Estimates from a network trained on simulations for real and hypothetical materials (not calculations):

[ML-DFT-r2SCAN] amorphous Ti69Sb31 oxynitride with 11% N (remark: a learned potential made the glass): formation energy = -2.3 eV/atom
[ML-r2SCAN+D3] amorphous phosphorus-selenium (11 at.% P and 89 at.% Se) (remark: a learned potential made the glass): formation energy = 0.0 eV/atom
[ML-DFT-r2SCAN] a-Si19.3Ta12.8O62.5N5.4 (remark: a learned potential made the glass): formation energy = -2.7 eV/atom
[ML-r2SCAN+D3] amorphous germanium-silicon-selenium (18 at.% Ge, 25 at.% Si and 57 at.% Se) (remark: a learned potential made the glass): formation energy = -0.2 eV/atom
[ML-DFT-r2SCAN] amorphous Si60Sr28Mg12 oxynitride with 10% N (remark: a learned potential made the glass): formation energy = -2.9 eV/atom
[ML-DFT-r2SCAN] a-Si19.5Al15.1La6.1O36.2N23.1 (remark: a learned potential made the glass): formation energy = -2.4 eV/atom
[ML-DFT-r2SCAN] a-Mg-Ge-Sc-O (cation ratio Mg:Ge:Sc = 49:37:14) (remark: a learned potential made the glass): formation energy = -2.7 eV/atom
[ML-r2SCAN+D3] amorphous gallium-germanium-antimony-selenium (6 at.% Ga, 8 at.% Ge, 26 at.% Sb and 60 at.% Se) (remark: a learned potential made the glass): formation energy = -0.2 eV/atom
[ML-DFT-r2SCAN] a-Y-Al-Si-Ti-O (cation ratio Y:Al:Si:Ti = 42:32:22:4) (remark: a learned potential made the glass): formation energy = -3.4 eV/atom
[ML-DFT-r2SCAN] amorphous Al48Sr26Si26 oxide (remark: a learned potential made the glass): formation energy = -3.2 eV/atom
[ML-DFT-r2SCAN] a-Al20Si16.3Sr2.4Sc2O41.5N17.8 (remark: a learned potential made the glass): formation energy = -2.5 eV/atom
[ML-DFT-r2SCAN] a-Mg-Y-Ge-O (cation ratio Mg:Y:Ge = 46:28:26) (remark: a learned potential made the glass): formation energy = -2.9 eV/atom
[ML-DFT-r2SCAN] a-Si-Ta-Mg-O (cation ratio Si:Ta:Mg = 70:19:11) (remark: a learned potential made the glass): formation energy = -2.9 eV/atom
[ML-DFT-r2SCAN] a-Si27.3Al9Y2.7O38.4N22.6 (remark: a learned potential made the glass): formation energy = -2.2 eV/atom
[ML-r2SCAN+D3] amorphous As44Ge13Se43 (remark: a learned potential made the glass): formation energy = 0.0 eV/atom
[ML-DFT-r2SCAN] a-Si33.6Ti2.5O47.3N16.6 (remark: a learned potential made the glass): formation energy = -2.4 eV/atom
[ML-r2SCAN+D3] amorphous arsenic-sulfur (7 at.% As and 93 at.% S) (remark: a learned potential made the glass): formation energy = 0.0 eV/atom
[ML-r2SCAN+D3] amorphous germanium-silicon-arsenic-sulfur (14 at.% Ge, 15 at.% Si, 16 at.% As and 55 at.% S) (remark: a learned potential made the glass): formation energy = -0.3 eV/atom
[ML-DFT-r2SCAN] a-Si29.8Ti3.2Mg2.1O58.4N6.5 (remark: a learned potential made the glass): formation energy = -2.7 eV/atom
[ML-DFT-r2SCAN] a-Si-La-Sc-Al-O (cation ratio Si:La:Sc:Al = 46:30:17:7) (remark: a learned potential made the glass): formation energy = -3.3 eV/atom
[ML-r2SCAN+D3] amorphous silicon-arsenic-antimony-tellurium-sulfur (12 at.% Si, 4 at.% As, 10 at.% Sb, 59 at.% Te and 15 at.% S) (remark: a learned potential made the glass): formation energy = -0.1 eV/atom
[ML-DFT-r2SCAN] a-Al-Si-Sr-Ti-O (cation ratio Al:Si:Sr:Ti = 37:27:25:11) (remark: a learned potential made the glass): formation energy = -3.2 eV/atom
[ML-r2SCAN+D3] amorphous germanium-antimony-selenium-sulfur (23 at.% Ge, 16 at.% Sb, 55 at.% Se and 6 at.% S) (remark: a learned potential made the glass): formation energy = -0.2 eV/atom
[ML-DFT-r2SCAN] amorphous Si61Ta34Ti5 oxynitride with 21% N (remark: a learned potential made the glass): formation energy = -2.5 eV/atom